Properties predicted by machine learning for known or invented materials

Q: What does ML-HSE06 give for C16H15NO3S [P-1]?
A: The predicted energy band gap is 3.88 eV.

Task: estimate the ML-PBEsol result for the (110) surface of AcRh3 [Pm-3m].
Answer: work function φ 3.51 eV

Q: What does ML-r2SCAN give for a neutral missing Al atom in PtAu2Al6 [I4/mmm] (Al-rich)?
A: The ΔEf is 1.83 eV.

Q: What does ML-HSE06 give for InCr(BO3)2 [R-3]?
A: The optical permittivity ε_opt is 3.63.

Q: What does ML-r2SCAN give for Rb2C10Te3 [P2/m]?
A: The room-temperature resistivity is 16.9 μΩ cm.

Task: estimate the ML-r2SCAN result for CsSc2O2F3 [P-4].
Answer: r2SCAN-calculated ε_inf 2.91

Task: estimate the ML-r²SCAN+rVV10 with HSE06 band edges result for P63/mmc C(0001) on P63/mmc TiS2(0001) (remark: this method failed a lab check).
Answer: barrier height ΦBn 0.28 eV

Q: What does ML-r2SCAN give for amorphous Hf88Si12 oxide (remark: a learned potential made the glass)?
A: The DC dielectric constant is 16.8.

Q: What does ML-r2SCAN give for a neutral missing N atom in ZnAlSiN3 [Cc] (N-rich)?
A: The ΔEf is 5.39 eV.

Task: estimate the ML-r²SCAN+rVV10 with HSE06 band edges result for tetragonal InGaSb2(001) [zincblende (100)] on orthorhombic BaAu2P4(001).
Answer: Ev(InGaSb2) - Ev(BaAu2P4) 0.50 eV

Task: estimate the ML-r2SCAN result for amorphous Si73Ti16Sr11 oxide (remark: a learned potential made the glass).
Answer: predicted electronic band gap taking tail states into account 3.33 eV

Q: What does ML-HSE06+SOC give for ZnxCd1−xSe (x = 0.1875)/Zn0.5Mg0.5Se0.625Te0.375 on Zn0.125Cd0.875Se(001) (remark: this method failed a lab check)?
A: The Ev(Zn0.1875Cd0.8125Se) - Ev(Zn0.5Mg0.5Se0.625Te0.375) is -0.17 eV.